CaScO2 (P-1)
functional: ML-DFT (r2SCAN)
E_form: -3.20 eV atom⁻¹

Ag3TaS4 (P-43m), V_Ag
functional: ML-r2SCAN+rVV10 with HSE06 band edges
remark: further charges may be stable
E(0/1−) - E_VBM: 0.35 eV

CuZn2AlTe4 (I-42m), Tm on Zn's site, in the growth that favours it most
functional: ML-r2SCAN+rVV10 with HSE06 band edges
remark: further charges may be stable
formation energy for E_F in the middle of the band gap: 2.03 eV

C2H5NaN3O4PS (P-1), N and O on each other's sites, charge: 0
functional: ML-r2SCAN+rVV10
antisite pair formation energy (nearby sites): 0.70 eV

P-4m2 AlInAs2(100) [zincblende (110)] on Pnma MoO3(100)
functional: ML-r2SCAN+rVV10
remark: this method failed a lab check
interfacial work of separation: 0.67 J/m2

monolayer BiOBr on Pd(100)
functional: ML-r2SCAN+rVV10
unrelaxed work of adhesion: 0.80 J/m2

WPd6Pt2 (P-42_1m)
functional: ML-DFT (r2SCAN)
E_form: -0.13 eV atom⁻¹

bcc Cr, isolated Y impurity
functional: ML-DFT (r2SCAN)
solution energy relative to the elemental solute: 3.23 eV